A substitutional Te impurity at the F site in BaTaF7 in Pa-3 was studied in ML-r²SCAN with HSE06 band edges (remark: further charges may be stable), where its E_c − ε(0/−1) equals 2.77 eV.
LiCo(SCN)4 in P-1 was studied in ML-r2SCAN, where its r2SCAN gap without SOC equals 1.55 eV.
Within ML-r²SCAN+rVV10 shifted to the HSE06 gap, CsErS2 in P6_3/mmc (remark: 4f levels left out) is found to have an estimated absorption onset relative to the band gap of 0.743 eV.
Within ML-r²SCAN with HSE06 band edges, a vacancy on the As sublattice in BaZn2As2 in P-3m1 (in the growth that favours it most) (remark: further charges may be stable) is found to have a formation energy at the VBM for charge state +2 of 1.68 eV.
Within ML-r²SCAN+rVV10, Y7Te3AsP2 in P-1 is found to have an ε_1 at 633 nm of 3.2.
LaCuZn2Ga in Imm2 was studied in ML-r2SCAN, where its imaginary part of the dielectric constant due to interband transitions at 0.75 eV equals 47.8.
GeAu2MoO6 in P2_1/m was studied in ML-r2SCAN, where its estimated minimum direct band gap equals 0.71 eV.
Within ML-r2SCAN, TbNi4Ag in F-43m is found to have a 700–1350 nm absorption cross section per volume of a sphere in water in the small-particle limit of 3.87 μm²/μm³.
Within ML-r²SCAN+rVV10, Cd2AsCl in R-3m is found to have a cell volume per atom of 25.8 Å3/atom.
Within ML-r2SCAN, SrZn2V2O8 in R-3 is found to have a r2SCAN gap without SOC of 3.51 eV.
MoRh2Pt2 in Cmm2 was studied in ML-r2SCAN, where its imaginary part of the dielectric constant due to interband transitions at 1.25 eV equals 62.
Within ML-r²SCAN+rVV10, Ni(001) on Ti2N(110) (anti-rutile structure) (remark: this method failed a lab check) is found to have a Young–Dupré contact angle of 65 °.